# ML estimates for materials that may not exist

When amorphous Si44Al26W18La12 oxide is calculated with ML-r2SCAN with HSE06's shift (remark: a learned potential made the glass; this method failed a lab check), the estimated Tauc gap is 4.72 eV.

We ran ML-r2SCAN with HSE06's shift on amorphous Si71Mg29 oxynitride with 30% N (remark: a learned potential made the glass; this method failed a lab check) and found that its estimated Tauc gap is 5.41 eV.

We ran ML-r2SCAN with HSE06's shift on Na15Te85 glass (remark: a learned potential made the glass; this method failed a lab check) and found that its estimated Tauc gap is 0.61 eV.

When 83.5TiO2·9.9Al2O3·6.6HfO2 glass is calculated with ML-r2SCAN with HSE06's shift (remark: a learned potential made the glass; this method failed a lab check), the estimated Tauc gap is 4.07 eV.

When 94La2O3·6Al2O3 glass is calculated with ML-r2SCAN with HSE06's shift (remark: a learned potential made the glass; this method failed a lab check), the estimated Tauc gap is 4.93 eV.

When Ge43Sb11Te46 glass is calculated with ML-r2SCAN with HSE06's shift (remark: a learned potential made the glass; this method failed a lab check), the estimated Tauc gap is 0.36 eV.

When amorphous Sb53Ge5Se42 is calculated with ML-r2SCAN with HSE06's shift (remark: a learned potential made the glass; this method failed a lab check), the estimated Tauc gap is 0.61 eV.

We ran ML-r2SCAN with HSE06's shift on 89.2SiO2·8.2HfO2·2.6B2O3 glass (remark: a learned potential made the glass; this method failed a lab check) and found that its estimated Tauc gap is 6.85 eV.

When Si0.93Y0.07O1.793N0.114 glass is calculated with ML-r2SCAN with HSE06's shift (remark: a learned potential made the glass; this method failed a lab check), the estimated Tauc gap is 6.30 eV.

When 45TiO2·42HfO2·13ZrO2 glass is calculated with ML-r2SCAN with HSE06's shift (remark: a learned potential made the glass; this method failed a lab check), the estimated Tauc gap is 4.23 eV.

When In24Ge5Sb43Se28 glass is calculated with ML-r2SCAN with HSE06's shift (remark: a learned potential made the glass; this method failed a lab check), the estimated Tauc gap is 0.27 eV.

We ran ML-r2SCAN with HSE06's shift on Ag44Ge35Te21 glass (remark: a learned potential made the glass; this method failed a lab check) and found that its estimated Tauc gap is 0.53 eV.

We ran ML-r2SCAN with HSE06's shift on 90.7TeO2·9.3La2O3 glass (remark: a learned potential made the glass; this method failed a lab check) and found that its estimated Tauc gap is 3.69 eV.

When 96.9SiO2·3.1Ta2O5 glass is calculated with ML-r2SCAN with HSE06's shift (remark: a learned potential made the glass; this method failed a lab check), the estimated Tauc gap is 6.37 eV.

When 40.5Ta2O5-47.3HfO2-12.2La2O3 glass (mol%) is calculated with ML-r2SCAN with HSE06's shift (remark: a learned potential made the glass; this method failed a lab check), the estimated Tauc gap is 4.89 eV.

We ran ML-r2SCAN with HSE06's shift on 44.3ZrO2-42GeO2-13.6La2O3 glass (mol%) (remark: a learned potential made the glass; this method failed a lab check) and found that its estimated Tauc gap is 5.26 eV.

When amorphous Si67Ge24Ni9 oxide is calculated with ML-r2SCAN with HSE06's shift (remark: a learned potential made the glass; this method failed a lab check), the estimated Tauc gap is 5.73 eV.

We ran ML-r2SCAN with HSE06's shift on amorphous Sb71Si11Te14Se4 (remark: a learned potential made the glass; this method failed a lab check) and found that its estimated Tauc gap is 0.27 eV.

When 75TeO2-17HfO2-8WO3 glass (mol%) is calculated with ML-r2SCAN with HSE06's shift (remark: a learned potential made the glass; this method failed a lab check), the estimated Tauc gap is 3.64 eV.

We ran ML-r2SCAN with HSE06's shift on 29Al2O3-50.3HfO2-20.6GeO2 glass (mol%) (remark: a learned potential made the glass; this method failed a lab check) and found that its estimated Tauc gap is 5.46 eV.

We ran ML-r2SCAN with HSE06's shift on Al0.33La0.32Hf0.19Zr0.16O1.459N0.144 glass (remark: a learned potential made the glass; this method failed a lab check) and found that its estimated Tauc gap is 4.43 eV.

We ran ML-r2SCAN with HSE06's shift on amorphous Ge26As11Se43Te20 (remark: a learned potential made the glass; this method failed a lab check) and found that its estimated Tauc gap is 1.09 eV.

We ran ML-r2SCAN with HSE06's shift on 60SiO2-30MgO-10ZrO2 glass (mol%) (remark: a learned potential made the glass; this method failed a lab check) and found that its estimated Tauc gap is 5.85 eV.

When amorphous Cr71Zr29 oxide is calculated with ML-r2SCAN with HSE06's shift (remark: a learned potential made the glass; this method failed a lab check), the estimated Tauc gap is 3.80 eV.